At the ML-HSE06 level, As4Mo3Na2O20 [C2/c] shows an estimated E_gap of 4.15 eV. According to ML-r²SCAN with HSE06 band edges, ZrIr2 on InGaP2(001) (remark: this method failed a lab check) has an electron barrier height of 0.63 eV.